| Crystal | Method | Remark | Hole barrier from the first layer into the second [eV] |
|---|---|---|---|
| InGaSb (In content 56.25%)/Hg0.125Cd0.25Mg0.625Te interface, (001) orientation, at the in-plane lattice constant of In0.375Al0.625Sb | ML-HSE06 with spin–orbit coupling | this method failed a lab check | 1.04 |
| ZnCdSe (Zn content 43.75%)/AlGaAs (Al content 93.75%) interface, (110) orientation, at the in-plane lattice constant of InP | ML-HSE06 with spin–orbit coupling | this method failed a lab check | -0.61 |
| AlPSb (Sb content 75%)/AlAs0.1875P0.25Sb0.5625 interface, (001) orientation, at the in-plane lattice constant of GaAs | ML-HSE06 with spin–orbit coupling | this method failed a lab check | 0.22 |
| In0.1875Al0.125Ga0.6875Sb/InSb interface, (110) orientation, at the in-plane lattice constant of In0.75Al0.25Sb | ML-HSE06 with spin–orbit coupling | this method failed a lab check | -0.03 |
| Si0.28125Ge0.71875/In0.75Ga0.25As0.3125P0.6875 on Si0.75Ge0.25(110) | ML-HSE06 with spin–orbit coupling | this method failed a lab check | 0.35 |
| In0.125Al0.6875Ga0.1875As0.5625P0.4375/Si0.15625Ge0.8125Sn0.03125 interface, (001) orientation, at the in-plane lattice constant of GaAs | ML-HSE06 with spin–orbit coupling | this method failed a lab check | -1.10 |
| InAlAs (In content 87.5%)/In0.9375Al0.0625As0.75P0.25 interface, (001) orientation, at the in-plane lattice constant of InAs | ML-HSE06 with spin–orbit coupling | this method failed a lab check | 0.03 |
| ZnSTe (Te content 68.75%)/Ge interface, (001) orientation, at the in-plane lattice constant of GaAs | ML-HSE06 with spin–orbit coupling | this method failed a lab check | -0.65 |
| InP/Al0.4375Ga0.5625As0.25Sb0.75 interface, (001) orientation, at the in-plane lattice constant of AlAs0.25Sb0.75 | ML-HSE06 with spin–orbit coupling | this method failed a lab check | -0.63 |
| In0.1875Ga0.8125As0.0625Sb0.9375/InAlSb (In content 6.25%) interface, (001) orientation, at the in-plane lattice constant of InAs0.125Sb0.875 | ML-HSE06 with spin–orbit coupling | this method failed a lab check | 0.42 |
| CdS/In0.375Al0.625As0.875Sb0.125 interface, (001) orientation, at the in-plane lattice constant of GaAs | ML-HSE06 with spin–orbit coupling | this method failed a lab check | -1.47 |
| CdS0.625Te0.375/CdSe0.5Te0.5 on ZnTe(001) | ML-HSE06 with spin–orbit coupling | this method failed a lab check | -0.26 |